Estimated by a model fitted to DFT

litharge-type SnO, silicon substituting for tin next to yttrium in place of one tin atom / estimated HSE06 / energy gain upon Si_Sn(0) + Y_Sn(+1) → Si_Sn–Y_Sn(+1) 0.18 eV
silicon, indium on the silicon site paired with interstitial manganese / ML-HSE06 / pair binding energy for a Fermi level at the valence band's top 1.01 eV
zinc-blende ZnTe, Zn monovacancy directly beside Ni at an interstitial site / ML-predicted HSE06 / pair binding energy for a Fermi level at the valence band's top 0.95 eV
rutile SnO2, complex of Ca on the Sn site and Hf at a Sn site / ML-predicted HSE06 / pair binding energy for a Fermi level at mid-gap 0.23 eV
alpha-quartz SiO2, interstitial vanadium neighboring bromine on the oxygen site / surrogate hybrid DFT (HSE06) / E_b for Fermi level at the conduction band minimum (isolated defects minus complex) 0.21 eV
diamond, Ag on C's site next to N on C's site / ML-estimated HSE06 / binding energy (positive if they attract) (between neutral defects) 5.58 eV
wurtzite GaN, sulfur atom occupying a nitrogen site next to interstitial iron / ML-HSE06 / pair binding energy for a Fermi level at the conduction band's bottom 0.03 eV
monoclinic HfO2 (P21/c), interstitial Fe atom as a nearest neighbour of substitutional F on the O site / surrogate HSE06 / energy gain upon F_O(+1) + Fe_i(0) → F_O–Fe_i(+1) 0.19 eV
B4 ZnO, substitutional germanium on the zinc sublattice beside a Cd_Zn substitution / estimated HSE06 / binding energy (positive if they attract) (Fermi level at the conduction band's bottom) 0.15 eV
tetragonal SrTiO3 (I4/mcm), In on Ti's site next to Na on Sr's site / ML-estimated HSE06 / binding energy (positive if they attract) (between neutral defects) 0.06 eV
beta-Ga2O3, Zr atom occupying a Ga site beside Y at a Ga site / ML-predicted HSE06 / pair binding energy at total charge +1 0.07 eV
hafnon, HfSiO4, fluorine atom at an interstitial site beside scandium substituting for hafnium / ML-estimated HSE06 / complex binding energy for total charge -2 -0.31 eV
α-Al2O3 (R-3c), Cd on Al's site next to interstitial Cu / ML-HSE06 / fixed-charge binding energy (q = -2) 0.24 eV
rutile GeO2 (P42/mnm), substitutional As on the Ge site as a nearest neighbour of the Ti_Ge substitutional defect / ML-predicted HSE06 / binding energy (positive if they attract) (Fermi level at the conduction band's bottom) 0.19 eV
4H-SiC, Cl on C's site next to O on C's site / ML-predicted HSE06 / pair binding energy (Cl_C(0) + O_C(0) → Cl_C–O_C(0)) 1.25 eV
hexagonal La2O3, one S atom in place of a host O atom adjacent to Si occupying one La site / ML-estimated HSE06 / charge-conserving binding energy for S_O(0) + Si_La(-1) → S_O–Si_La(-1) 1.05 eV